Calculated results with some random noise added

According to approximate r2SCAN, mobile interstitial Ni in charge state +1 in InGaAs2 (ordered zinc-blende, unpaired electrons: 1) (remark: The search reached its limit of time before it had tried every likely hop, so a lower path is likelier than usual) has an energy barrier for diffusion (excluding formation) (within the (0 0 1) plane) of 0.54 eV.